Machine-learning estimates, not calculations

Q: What does ML-r²SCAN+rVV10 give for V(100) on a Cd(10-11) substrate?
A: The work of separation is 2.82 J/m².

Q: What does ML-r²SCAN+rVV10 give for Pm-3m LaZn(110) on Fm-3m TiN(100)?
A: The work of separation is 1.49 J/m².

Task: estimate the ML-r²SCAN+rVV10 result for Nb(110) on a Li2ZrF6(10-10) substrate (remark: this method failed a lab check: work of separation).
Answer: work of separation 0.38 J/m²

Task: estimate the ML-r²SCAN+rVV10 result for PdCoO2(01-12) on a PrOI(001) substrate (remark: this method failed a lab check: work of separation).
Answer: work of separation 0.33 J/m²

Task: estimate the ML-r²SCAN+rVV10 result for BeTe(110) on a Lu2O3(110) substrate.
Answer: work of separation 0.65 J/m²

Task: estimate the ML-r²SCAN+rVV10 result for Pm(0001) on a TiH2(112) substrate.
Answer: work of separation 2.25 J/m²

Q: What does ML-r²SCAN+rVV10 give for Pnma PtGe(001) on P-6m2 NbN(10-10)?
A: The work of separation is 1.48 J/m².

Q: What does ML-r²SCAN+rVV10 give for SbI3(0001) on an In2Ge2O7(010) substrate?
A: The work of separation is 0.39 J/m².

Q: What does ML-r²SCAN+rVV10 give for TmMg(110) on a Cu(110) substrate?
A: The work of separation is 3 J/m².

Q: What does ML-r²SCAN+rVV10 give for InGaAs2(100) [zincblende (110)] on a Cs2PtCl6(110) substrate?
A: The work of separation is 0.24 J/m².

Q: What does ML-r²SCAN+rVV10 give for AcH2(111) on a MgO2H2(0001) substrate (remark: this method failed a lab check: work of separation)?
A: The work of separation is 0.14 J/m².

Task: estimate the ML-r²SCAN+rVV10 result for TiAl(101) on a ZnCr2O4(111) substrate (remark: this method failed a lab check: work of separation).
Answer: work of separation 2.85 J/m²